Learned estimates of DFT results for real and hypothetical materials

[ML-r2SCAN+rVV10 with HSE06 band edges] Ag2GeS3(100) [Cmc21] grown on InGaAs2(100) [P-4m2] [zincblende (110)], lattice match 2: Ec(Ag2GeS3) - Ec(InGaAs2) = 0.13 eV
[ML-r2SCAN+rVV10 with HSE06 band edges] Mg2Ge(110) [Fm-3m] grown on ZrS2(0001) [P-3m1], lattice match 2: Ec(Mg2Ge) - Ec(ZrS2) = 0.06 eV
[ML-r2SCAN+rVV10 with HSE06 band edges] AlInAs2(112) [P-4m2] [zincblende (110)] grown on MgO(100) [Fm-3m], lattice match 2: Ec(AlInAs2) - Ec(MgO) = -2.89 eV
[ML-r2SCAN+rVV10 with HSE06 band edges] R-3m KHoS2(10-14) on P-3m1 CaMg2Sb2(0001) (remark: 4f levels left out): Ec(KHoS2) - Ec(CaMg2Sb2) = -0.25 eV
[ML-r2SCAN+rVV10 with HSE06 band edges] RuAl2(101) [Fddd] grown on 4H SiC(0001)A: Ec(RuAl2) - Ec(SiC) = -0.72 eV
[ML-r2SCAN+rVV10 with HSE06 band edges] F-43m InAs(110) on Fd-3m CoCr2O4(100): Ec(InAs) - Ec(CoCr2O4) = -2.23 eV
[ML-r2SCAN+rVV10 with HSE06 band edges] Ca2GeO4(100) [Pnma] grown on RuS2(100) [Pa-3]: Ec(Ca2GeO4) - Ec(RuS2) = 2.62 eV
[ML-r2SCAN+rVV10 with HSE06 band edges] Bi2Al4O9(001) [Pbam] grown on LiCl(100) [Fm-3m]: Ec(Bi2Al4O9) - Ec(LiCl) = -3.11 eV
[ML-r2SCAN+rVV10 with HSE06 band edges] BAs(110) [F-43m] grown on Nb2O5(100) [C2/c]: Ec(BAs) - Ec(Nb2O5) = 1.03 eV
[ML-r2SCAN+rVV10 with HSE06 band edges] PtP2(110) [Pa-3] grown on CaB2O4(001) [Pbcn]: Ec(PtP2) - Ec(CaB2O4) = -2.56 eV
[ML-r2SCAN+rVV10 with HSE06 band edges] Fm-3m BaO(100) on R-3m Bi2Te3(0001): Ec(BaO) - Ec(Bi2Te3) = 3.18 eV
[ML-r2SCAN+rVV10 with HSE06 band edges] NaF(100) [Fm-3m] grown on Ag2SeO4(001) [Fddd]: Ec(NaF) - Ec(Ag2SeO4) = 4.45 eV